Neural-network predictions for real and hypothetical materials (not calculations)

Crystal; Symmetry; Theory; Remark; Result
In0.5625Al0.3125Ga0.125As/Cd0.875Mg0.125S0.3125Se0.6875 heterojunction, strained to GaAs0.5P0.5 (110); -; ML-HSE06 + spin-orbit coupling; this method failed a lab check; electron barrier from the first layer into the second -0.39 eV
intermetallic La7Mg3Rh2(100) slab; Cm, monoclinic; ML-r2SCAN; -; work function 2.78 eV
a-La0.51Mg0.4Si0.09O1.34; -; ML-r²SCAN with HSE06's shift; "a learned potential made the glass; this method failed a lab check"; predicted Tauc gap 5.22 eV
amorphous Si85Al11Ti4 oxide; -; ML-r²SCAN+rVV10; a learned potential made the glass; formation energy -2.99 eV/atom
Ba3Cu4Ge3O12; P2/m, monoclinic; ML-r2SCAN; -; bulk modulus 73 GPa
intermetallic Al2Y3Ni2(20-1) slab; C2/m, monoclinic; ML-r2SCAN; -; work function 2.91 eV
SrCu2F6 (strontium copper fluoride); C2/m, monoclinic; ML-r2SCAN; -; hole mass 24.8 m_e
Pa-3 RuSe2(100) on F-43m ZnTe(111)B; -; ML-r²SCAN+rVV10 with HSE06 band edges; -; valence offset (film less substrate) -0.40 eV